{"compound": "crystalline PbVN2 on amorphous Al2O3 with 4.5 O/nm² between them", "method": "ML-DFT-r2SCAN", "remark": "a learned potential made the glass; this method failed a lab check", "Φm,eff [eV]": 5.01}
{"compound": "Ta on AlGaN2(000-1)", "method": "ML-r²SCAN with HSE06 band edges", "remark": "this method failed a lab check", "electron injection barrier [eV]": 1.51}
{"compound": "SrCu4Sn2", "space_group": "I4/mcm", "system": "(100) surface", "method": "ML-DFT-r2SCAN", "E_vac − EF [eV]": 2.90}
{"compound": "Na2LiVO4 (sodium lithium vanadium oxide)", "space_group": "P-1, No. 2", "method": "ML-DFT-r2SCAN", "electron effective mass m* [m₀]": 13.8}
{"compound": "amorphous Si58La26Ta16 oxynitride with 39% N", "method": "ML-DFT-r2SCAN", "remark": "a learned potential made the glass", "estimated bandgap energy with band tails included [eV]": 2.80}
{"compound": "amorphous Si0.96Sc0.04O1.14N0.56", "method": "an ML model of a learned potential", "mass per unit volume [g cm⁻³]": 2.60}
{"compound": "AlxGa1−xP (x = 0.75)/Al0.8125Ga0.1875As0.125P0.875 heterojunction on Ge(110)", "method": "ML-HSE06 + SOC", "remark": "this method failed a lab check", "barrier height for electrons going from Al0.75Ga0.25P to Al0.8125Ga0.1875As0.125P0.875 [eV]": 0.01}
{"compound": "RaGeO3", "space_group": "C2, No. 5", "system": "(Ra_Ge + Ge_Ra) defect complex, charge: 0", "method": "ML-DFT-r2SCAN", "site-exchange energy for two neighboring atoms [eV]": 5.22}
{"compound": "amorphous (BaO)0.718(La2O3)0.282", "method": "ML-DFT-r2SCAN", "remark": "a learned potential made the glass", "total dielectric constant (electronic + ionic)": 20.0}
{"compound": "Hf (0001)/1L PbI2 junction", "method": "ML-r²SCAN+rVV10", "unrelaxed work of separation W_sep [J/m^2]": 2.65}
{"compound": "amorphous Ta78Ge22 oxynitride with 80% N", "method": "ML-r²SCAN+rVV10", "remark": "a learned potential made the glass", "Young's modulus (Y) [GPa]": 143}
{"compound": "SrMn7Ni17P13 (strontium manganese nickel phosphide)", "space_group": "F-43m, No. 216", "method": "ML-DFT-r2SCAN", "modulus of rigidity [GPa]": 70}